Surrogate-model predictions

With estimated HSE06, we obtain for a complex of a vacant aluminum site and a sodium atom at an interstitial site in α-Al2O3 (remark: shallow levels aren't counted) a 0/-1 level relative to the VBM of 1.33 eV. With surrogate HSE06, we obtain for a Ni atom at an interstitial site beside an Au_Si substitution in silicon (remark: shallow levels aren't counted) an energy of the +1/0 transition above the valence band top of 0.2 eV. With ML-estimated HSE06, we obtain for Mn at an interstitial site directly beside a single O atom replacing F in alpha-CaF2 (remark: shallow levels aren't counted) a position of the +2/+1 level above the VBM of 3.59 eV. With surrogate HSE06, we obtain for the H interstitial next to one O atom in an interstitial position in zinc-blende ZnS (remark: shallow levels aren't counted) a (+1/-1) level measured from the valence band maximum of 1.35 eV. With estimated HSE06, we obtain for a complex of Cd substituting for Ga and Hf substituting for Ga in wurtzite GaN (remark: shallow levels aren't counted) a transition level above valence band (+1/0) of 0.07 eV. With ML-predicted HSE06, we obtain for a complex of iodine substituting for oxygen and a Be_i interstitial in bixbyite Y2O3 (remark: shallow levels aren't counted) a thermodynamic +1/-1 level above the valence band of 4.83 eV. Calculations on the I_O-V_O pair in monoclinic ZrO2 (P21/c) with surrogate HSE06 (remark: shallow levels aren't counted) yield a +5/+3 thermodynamic level (from VBM) of 0.37 eV. With ML-HSE06, we obtain for a complex of a N_P substitution and tungsten substituting for indium in zinc-blende InP (F-43m) (remark: shallow levels aren't counted) a transition level above valence band (+2/+1) of 0.46 eV. With ML-predicted HSE06, we obtain for the Sc_Si-C_i complex in zinc-blende SiGe (an ordered alloy) (remark: shallow levels aren't counted) a ε(+1/0) above the valence band maximum of 0 eV. With estimated HSE06, we obtain for the C interstitial and substitutional Li on the Al site on neighbouring sites in w-AlN (remark: shallow levels aren't counted) a +3/+2 thermodynamic level (from VBM) of 0.72 eV. With estimated HSE06, we obtain for the Mg_Ga-Si_O pair in β-Ga2O3 (C2/m) (remark: shallow levels aren't counted) a ε(0/-1) − E_V of 3.17 eV. With ML-predicted HSE06, we obtain for a single Sn atom replacing In as a nearest neighbour of a single Re atom replacing In in bixbyite In2O3 (remark: shallow levels aren't counted) a position of the +3/+2 level above the VBM of 2.02 eV. Calculations on the nearest-neighbour configuration of La on the Zn sublattice and one Si atom in place of a host O atom in B4 ZnO with surrogate HSE06 (remark: shallow levels aren't counted) yield a transition level above valence band (+2/+1) of 0.78 eV. With ML-HSE06, we obtain for Cu substituting for Ga with Ti at a site normally held by Ga as its nearest neighbour in zinc-blende GaAs (F-43m) (remark: shallow levels aren't counted) a transition level above valence band (0/-1) of 0.22 eV. With ML-HSE06, we obtain for a single Ca atom replacing Si with the N_O substitutional defect as its nearest neighbour in zircon-type ZrSiO4 (remark: shallow levels aren't counted) a transition level above valence band (+5/+4) of 0.36 eV. Calculations on substitutional Zr on the Mg site paired with Zr substituting for Mg at nearest-neighbour distance in MgO (Fm-3m) with ML-predicted HSE06 (remark: shallow levels aren't counted) yield a location of ε(+1/0) above the valence band edge of 5.51 eV. With estimated HSE06, we obtain for a complex of nitrogen replacing an oxygen atom and a Cr_i interstitial in quartz (SiO2) (P3221) (remark: shallow levels aren't counted) a 0/-1 level, VBM-referenced of 6.32 eV. Calculations on a complex of the Na_Sn substitutional defect and the Nb_Sn substitutional defect at nearest-neighbour separation in rutile SnO2 (P42/mnm) with estimated HSE06 (remark: shallow levels aren't counted) yield a transition level above valence band (-1/-2) of 1.29 eV. Calculations on the In monovacancy with Li substituting for Ga as its nearest neighbour in In0.5Ga0.5As, with In and Ga in alternate (001) planes (the real alloy is mostly random) with surrogate HSE06 (remark: shallow levels aren't counted) yield a transition level above valence band (0/-1) of 0.28 eV. Calculations on C at a site normally held by Ti next to the O monovacancy in anatase (TiO2) with ML-predicted HSE06 (remark: shallow levels aren't counted) yield a +3/+2 level relative to the VBM of 0.64 eV. Calculations on the first-neighbour pair formed by a single Mo atom replacing Hf and a single Fe interstitial in monoclinic HfO2 (P21/c) with ML-predicted HSE06 (remark: shallow levels aren't counted) yield a +3/+2 charge-state transition energy above the VBM of 2.19 eV. Calculations on the C_O-Sc_Ge complex in tetragonal GeO2 with ML-estimated HSE06 (remark: shallow levels aren't counted) yield an energy of the -1/-2 transition above the valence band top of 2.95 eV. With ML-estimated HSE06, we obtain for Al substituting for W next to substitutional Mo on the W sublattice in bulk 2H-WSe2 (remark: shallow levels aren't counted) a ε(-2/-3) above the valence band maximum of 1.03 eV. With ML-estimated HSE06, we obtain for the first-neighbour pair formed by the P-on-Mo substitution and substitutional As on the Mo site in bulk 2H-MoS2 (remark: shallow levels aren't counted) a location of ε(0/-1) above the valence band edge of 0.55 eV.